Predictions of a model fitted to DFT for known or invented materials.

ML-r2SCAN with hybrid band edges gives a-Nb0.6Y0.4O1.8N0.2 on top of InAs (remark: a learned potential made the glass; this method failed a lab check) a conduction band offset (barrier for electrons) of 2.21 eV.
ML-r2SCAN with hybrid band edges predicts that amorphous CaO on 4H-SiC (remark: a learned potential made the glass; this method failed a lab check) has a conduction band offset (barrier for electrons) of -0.60 eV.
ML-r2SCAN with hybrid band edges predicts that amorphous Al0.8Sc0.2O1.5 on Ga2AsSb (remark: a learned potential made the glass; this method failed a lab check) has a conduction band offset (barrier for electrons) of 2.74 eV.
ML-r2SCAN with hybrid band edges predicts that amorphous MgSiO3 on Si3Ge (remark: a learned potential made the glass; this method failed a lab check) has a conduction band offset (barrier for electrons) of 2.53 eV.
ML-r2SCAN with hybrid band edges predicts that amorphous Mg0.9Ta0.1O0.7N0.3 on InSb (remark: a learned potential made the glass; this method failed a lab check) has a conduction band offset (barrier for electrons) of 2.36 eV.
ML-r2SCAN with hybrid band edges gives a-Sm0.8Sc0.2O1.5 on top of GaN (remark: a learned potential made the glass; this method failed a lab check; 4f levels left out) a conduction band offset (barrier for electrons) of 1.33 eV.
ML-r2SCAN with hybrid band edges predicts that a-B2Ba2O5 on top of GaN (remark: a learned potential made the glass; this method failed a lab check) has a conduction band offset (barrier for electrons) of 2.01 eV.
ML-r2SCAN with hybrid band edges gives a-CaBO2 on top of GaAs (remark: a learned potential made the glass; this method failed a lab check) a conduction band offset (barrier for electrons) of 2.51 eV.
ML-r2SCAN with hybrid band edges predicts that amorphous Be0.8Ti0.2O1.2 on Ge (remark: a learned potential made the glass; this method failed a lab check) has a conduction band offset (barrier for electrons) of 2.27 eV.
ML-r2SCAN with hybrid band edges predicts that a-Zn0.8Ga0.2O1.1 on top of single-layer MoS2 (remark: a learned potential made the glass; this method failed a lab check) has a conduction band offset (barrier for electrons) of 0.54 eV.
ML-r2SCAN with hybrid band edges gives a-Si0.8Ga0.2O1.9 on top of InAlAs2 (remark: a learned potential made the glass; this method failed a lab check) a conduction band offset (barrier for electrons) of 2.40 eV.
ML-r2SCAN with hybrid band edges predicts that a-Ba0.8Ta0.2O1.3 on top of InAlAs2 (remark: a learned potential made the glass; this method failed a lab check) has a conduction band offset (barrier for electrons) of 1.33 eV.
ML-r2SCAN with hybrid band edges gives a-Ti0.8Ta0.2O2.1 on top of SiGe3 (remark: a learned potential made the glass; this method failed a lab check) a conduction band offset (barrier for electrons) of 0.82 eV.
ML-r2SCAN with hybrid band edges predicts that a-SiZnO3 on top of GaN (remark: a learned potential made the glass; this method failed a lab check) has a conduction band offset (barrier for electrons) of 1.89 eV.
ML-r2SCAN with hybrid band edges predicts that a-Ba2Nb2O7 on top of SiGe (remark: a learned potential made the glass; this method failed a lab check) has a conduction band offset (barrier for electrons) of 1.54 eV.
ML-r2SCAN with hybrid band edges gives a-Si0.6P0.4O2.2 on top of single-layer WS2 (remark: a learned potential made the glass; this method failed a lab check) a conduction band offset (barrier for electrons) of 2.63 eV.
ML-r2SCAN with hybrid band edges gives a-Hf0.9Zn0.1O1.63N0.18 on top of Ge (remark: a learned potential made the glass; this method failed a lab check) a conduction band offset (barrier for electrons) of 2.37 eV.
ML-r2SCAN with hybrid band edges predicts that a-Ta0.7La0.3O2.2 on top of single-layer WS2 (remark: a learned potential made the glass; this method failed a lab check) has a conduction band offset (barrier for electrons) of 1.47 eV.
ML-r2SCAN with hybrid band edges gives amorphous Zr0.6Al0.4O1.8 on InGaAs2 (remark: a learned potential made the glass; this method failed a lab check) a conduction band offset (barrier for electrons) of 2.68 eV.
ML-r2SCAN with hybrid band edges gives a-Mg0.7Si0.3O0.95N0.24 on top of GaN (remark: a learned potential made the glass; this method failed a lab check) a conduction band offset (barrier for electrons) of 1.74 eV.
ML-r2SCAN with hybrid band edges gives a-Er0.5Ge0.5O1.27N0.32 on top of 4H-SiC (remark: a learned potential made the glass; this method failed a lab check; 4f levels left out) a conduction band offset (barrier for electrons) of 0.03 eV.
ML-r2SCAN with hybrid band edges predicts that a-Sr2Nd2O5 on top of GaN (remark: a learned potential made the glass; this method failed a lab check; 4f levels left out) has a conduction band offset (barrier for electrons) of 1.25 eV.
ML-r2SCAN with hybrid band edges gives amorphous Ta2Zr2O9 on Si3Ge (remark: a learned potential made the glass; this method failed a lab check) a conduction band offset (barrier for electrons) of 1.04 eV.
ML-r2SCAN with hybrid band edges gives a-BaSiO3 on top of single-layer WS2 (remark: a learned potential made the glass; this method failed a lab check) a conduction band offset (barrier for electrons) of 3.24 eV.